ML-HSE06 + SOC predicts that the interface of AlxGa1−xP (x = 0.5625) with GaAs1−xPx (x = 0.3125) on GaAs(001) (remark: this method failed a lab check) has an electron barrier from the first layer into the second of 0.30 eV.
ML-HSE06 + SOC predicts that the interface of Al0.5625Ga0.4375As0.4375Sb0.5625 with In0.375Al0.625As0.9375P0.0625 on InP(001) (remark: this method failed a lab check) has an electron barrier from the first layer into the second of -0.35 eV.
ML-HSE06 + SOC gives the interface of ZnS0.0625Se0.8125Te0.125 with In0.0625Al0.1875Ga0.75As0.8125Sb0.1875 on InAs0.3125P0.6875(110) (remark: this method failed a lab check) an electron barrier from the first layer into the second of -0.13 eV.
ML-HSE06 + SOC predicts that the interface of In0.375Ga0.625As0.8125Sb0.1875 with GaAs1−xSbx (x = 0.375) on InP(001) (remark: this method failed a lab check) has an electron barrier from the first layer into the second of 0.28 eV.
ML-HSE06 + SOC predicts that the interface of Si1−xGex (x = 0.28125) with Si1−xGex (x = 0.5) on Ge(110) (remark: this method failed a lab check) has an electron barrier from the first layer into the second of 0.15 eV.
ML-HSE06 + SOC gives the interface of Al0.0625Ga0.9375As0.3125P0.6875 with InxGa1−xP (x = 0.9375) on In0.8125Ga0.1875P(001) (remark: this method failed a lab check) an electron barrier from the first layer into the second of -0.20 eV.
ML-HSE06 + SOC predicts that the interface of GaAs1−xPx (x = 0.4375) with InxGa1−xP (x = 0.25) on In0.625Al0.375P(001) (remark: this method failed a lab check) has an electron barrier from the first layer into the second of 0.04 eV.
ML-HSE06 + SOC predicts that the interface of InxGa1−xAs (x = 0.5) with ZnSe on InP(001) (remark: this method failed a lab check) has an electron barrier from the first layer into the second of 0.56 eV.